Properties predicted by machine learning for real and hypothetical materials (not first-principles results):

We ran ML-r²SCAN on hexagonal Fe₃Ge₂Si in P6/mmm and found that its ωp is 2.43 eV. When hexagonal La₃Fe₂Ni₂BPd₆ in P6̄ is calculated with ML-r²SCAN, the ωp is 2.04 eV. We ran ML-r²SCAN on monoclinic gallium iron cobalt germanide Ga₂Fe₃Co₂Ge in P2₁/c and found that its ωp is 4.37 eV. When Ba5Cr2Cd10Au in P-3 is calculated with ML-r²SCAN, the ωp is 2.19 eV. We ran ML-r²SCAN on tetragonal lanthanum platinum gallium silicide LaPt₂GaSi in P4/nmm and found that its ωp is 4.47 eV. We ran ML-r²SCAN on rhombohedral Co₂Zn₆VBe₄Hf₂ in R3̄m and found that its ωp is 2.47 eV. When monoclinic intermetallic Ca₂Pt₂Ag in C2/c is calculated with ML-r²SCAN, the ωp is 3.55 eV. When BaLa6Y in P-4 is calculated with ML-r²SCAN, the ωp is 1.85 eV.